Surrogate-model predictions

According to estimated r2SCAN+rVV10, tetragonal AlInAs2 (100) [zincblende (110)] on a γ-Sr2GeSe4 (100) substrate has a separation work of 0.6 J/m2.

According to estimated r2SCAN+rVV10, cubic LuS (100) on a tetragonal LaOBr (001) substrate (remark: this method failed a lab check: work of separation) has a separation work of 0.45 J/m2.